Calculated results with some random noise added

| Compound | Symmetry | System | Theory | Remark | Result |
|---|---|---|---|---|---|
| ferroelectric orthorhombic HfO2 | - | Mg on Hf's site next to Zr on Hf's site | approximate HSE06 | - | pair binding energy for a Fermi level at mid-gap 0.32 eV |
| SiO2 | - | Ag_i in the +1 charge state, α-quartz | approximate HSE06 | - | long-range migration barrier (along [0 0 1]) 0.09 eV |
| zinc-blende InP | - | single P vacancy as a nearest neighbour of substitutional Mg on the In site | approximate HSE06 | - | binding energy for E_F pinned at the valence band's top 1.38 eV |
| Al2O3 | R-3c | S_O–V_O pair, q = 0, corundum | approximate HSE06 | At the highest saddle the closed shell isn't the lowest electronic state | migration enthalpy (within the (0 0 1) plane) 5.25 eV |
| zinc-blende GaSb | F-43m | H interstitial directly beside Be on the Ga sublattice | approximate HSE06 | at or just beyond a band edge in HSE06 | (0/-2) level measured from the valence band maximum 1 eV |
| HfZrO4 | Pc | mobile interstitial Ge in the 0 charge state, ordered ferroelectric | approximate r2SCAN | - | migration barrier (along [0 0 1]) 1.42 eV |
| 2H-AlN | - | one Si atom in place of a host Al atom next to a vacancy on the Al sublattice | approximate HSE06 | - | -1/-2 thermodynamic level (from VBM) 2.42 eV |
| wurtzite ZnO | P63mc | Cl_O-N_O pair | approximate HSE06 | the host may rearrange around N_O(+3) | binding energy evaluated at the valence band's top -1.49 eV |
| BeO | - | diffusing Br interstitials carrying total charge -1, wurtzite | approximate r2SCAN | - | migration enthalpy (in all three dimensions) 2.6 eV |
| wurtzite GaN | P63mc | nearest-neighbor pair of an extra, interstitial H atom and S on the N site | approximate HSE06 | - | binding energy with the Fermi level at mid-gap -0.22 eV |
| ZB GaAs | - | B substituting for Ga beside As in place of one Ga atom | approximate HSE06 | - | ε(+2/+1) above the valence band maximum 1.05 eV |
| monoclinic ZrO2 | - | C on the O site | approximate HSE06 | - | thermodynamic charge transition level (+3/-2) from the valence band 2.7 eV |
| 4H-SiC | - | complex of substitutional N on the C site and a vacancy left by a missing C atom at nearest-neighbour separation | approximate HSE06 | - | charge transition level (0/-1) below the conduction band minimum 0.81 eV |
| hafnon, HfSiO4 | - | P substituting for Si and F on the O sublattice on neighbouring sites | approximate HSE06 | some electrons of F_O–P_Si(-6) may be the host's own; F_O–P_Si(-6) may not be converged; the host may rearrange around F_O–P_Si(-6); the host may rearrange around F_O(-1); some electrons of P_Si(-5) may be the host's own; P_Si(-5) may not be converged | binding energy (attraction positive) for F_O(-1) + P_Si(-5) → F_O–P_Si(-6) 0.96 eV |
| TiC | Fm-3m | Cr substituting Ti and migrating via a Ti vacancy, rock-salt | approximate r2SCAN | The search reached its limit of time before it had tried every likely hop, so a lower path is likelier than usual; The C atoms round a vacancy of Ti can bond to each other in many ways, of which a search meets only some | activation energy for migration (in all three dimensions) 6.37 eV |
| beta-Si3N4 | P63/m | Hf_Si substitution next to a vacancy on the N site | approximate HSE06 | - | position of the -1/-2 level above the VBM 5.12 eV |
| C | Fd-3m | Br in interstitial configuration with charge +1, diamond-cubic | approximate r2SCAN | - | migration barrier (in all three dimensions) 6.05 eV |
| diamond cubic Si | - | Co_i interstitial beside germanium replacing a silicon atom | approximate HSE06 | - | binding energy at E_F = mid-gap -0.19 eV |
| beta-Ga2O3 | C2/m | Zn on Ga's site next to a vacancy of Ga | approximate HSE06 | Zn_Ga–v_Ga(-3) may not be converged; Zn_Ga–v_Ga(-4) may not be converged; Zn_Ga–v_Ga can rearrange into a lower defect | ε(-3/-4) − E_V 2.67 eV |
| hexagonal BN | - | Al_B substitutional defect immediately neighbouring a single B vacancy | approximate HSE06 | Al_B–v_B(-2) has rearranged away from the named sites; Al_B–v_B(-3) has rearranged away from the named sites; Al_B–v_B(-3) may not be converged | position of the -2/-3 level above the VBM 5.22 eV |
| zinc-blende SiGe | F-43m | C on Si's site next to P on Si's site, an ordered alloy | approximate HSE06 | C_Si–P_Si(+1) can rearrange into a lower defect; C_Si(0) can rearrange into a lower defect; P_Si(+1) can rearrange into a lower defect | binding energy (positive if they attract) (Fermi level at the conduction band's bottom) -0.24 eV |
| WSe2 | P63/mmc | vacancy-assisted O on Se sites (with V_Se), q = 0, bulk 2H | approximate r2SCAN | - | activation energy for migration (within the (0 0 1) plane) 3.75 eV |
| bixbyite In2O3 | Ia-3 | H interstitial with a single C atom replacing O as its nearest neighbour | approximate HSE06 | the host may rearrange around C_O–H_i(+5); C_O–H_i(+5) may not be converged; C_O(+6) may not be converged | binding energy (positive if they attract) (Fermi level at mid-gap) -0.71 eV |
| InGaZnO4 | P2/m | empty In lattice site and the Mg_Zn substitutional defect side by side, an ordered alloy | approximate HSE06 | the host may rearrange around Mg_Zn–v_In(0); Mg_Zn–v_In(-2) can rearrange into a lower defect; Mg_Zn–v_In can rearrange into a lower defect | ε(0/-2) referenced to the valence band edge 1.3 eV |
| MgO | Fm-3m | nearest-neighbor pair of a missing O atom and Na on the Mg site | approximate HSE06 | - | binding energy (positive if they attract) (Na_Mg(-1) + v_O(+1) → Na_Mg–v_O(0)) 0.81 eV |